Estimates, from a fitted model

Columns: ML-estimated atomic volume Ω [Å³]; ML-estimated Debye temperature [K]; ML-estimated melting point T_m [K]
KLi4HfAlGe3, 20.0 291 1171
BaCH2IO, 19.45 168 788
RbS2, 30.3 168 664
DySiAu, 19.79 296 1787
NaPb2Br5, 30.1 127 695
LiHoGeO4 (space group Pnma), 12.46 451 1787
NbP2, 15.59 601 1929
Cs2NdBr5, 38.4 128 988
Sn1.96Ge0.04Rh, 19.46 279 1320
Cs3TlBr6 (space group P2_1/c), 41.1 103 692
H8PtCl4O4, 12.81 239 401
Pb0.4Ca0.3Sr0.3MoO2.4S1.6, 18.45 262 1171
As0.92Sb0.08ClOF8, 14.77 172 237
La2NiP2, 22.4 306 1787
Na5Re2AsS8, 22.1 235 955
BiNdO5Si, 13.56 377 1647